Estimates for ideal, clean interfaces

ML-estimated r2SCAN+rVV10 predicts that cubic LiBr (110) grown on C-type Lu₂Si₂O₇ (110) has a work of interfacial separation of 0.6 J/m^2. ML-estimated r2SCAN+rVV10 predicts that tetragonal CdZnTe₂ (112) [zincblende (110)] grown on cubic antiperovskite Na₃OCl (110) has a work of interfacial separation of 0.9 J/m^2. ML-estimated r2SCAN+rVV10 predicts that tetragonal TiAl₃ (101) grown on hexagonal Ru (101̄1) has a work of interfacial separation of 5 J/m^2. ML-estimated r2SCAN+rVV10 predicts that pyrochlore Bi₂Ru₂O₇ (111) grown on rhombohedral As (0001) has a work of interfacial separation of 1.1 J/m^2.